Compound	Space group	Method	Colour CIELAB (L*)
ZrCo4Ba	F-43m	ML-DFT-r2SCAN	80.0
Ti12AlGaSnAu	P-42m	ML-DFT-r2SCAN	79.6
La2ScZn3Ga4	P-4m2	ML-DFT-r2SCAN	80.4
Hf2Zr7	Immm	ML-DFT-r2SCAN	80.2
Y2Pt3MgSn4	P-4m2	ML-DFT-r2SCAN	74.9
BaRuSb	P2_13	ML-r²SCAN+rVV10	73.9
NbPd8	I4/mmm	ML-DFT-r2SCAN	84.0
ZrRhGa2	P4/mmm	ML-DFT-r2SCAN	75.7
Zr2Ta3Si4	P21/c	ML-DFT-r2SCAN	75.5
HfPt3C4	Pm-3m	ML-DFT-r2SCAN	77.5
NbNi4	C2/m	ML-DFT-r2SCAN	82.6
Li2SiH2	I4/mmm	ML-DFT-r2SCAN	67.4
Ti8SnIr3Pd3C18	Cmmm	ML-r²SCAN+rVV10	74.7
NbNiRhPd	Pmmm	ML-DFT-r2SCAN	85.3
Zr3NiPd	Cmcm	ML-DFT-r2SCAN	80.7
La2MnVSi2C	P-62m	ML-DFT-r2SCAN	74.6
MgPtW3	Cmmm	ML-DFT-r2SCAN	79.8
Cu2ZrSn	P4/mmm	ML-DFT-r2SCAN	73.2
MgIr3Bi2	C2/m	ML-DFT-r2SCAN	78.4
RhZn2	P63/mmc	ML-DFT-r2SCAN	79.8
Pd2CuB	P-3m1	ML-DFT-r2SCAN	79.6
ScCoNiAl	F-43m	ML-DFT-r2SCAN	75.1
Sc2TaHfSi2	P-4m2	ML-DFT-r2SCAN	75.7
Ba2Si3Al5	Ibam	ML-DFT-r2SCAN	79.1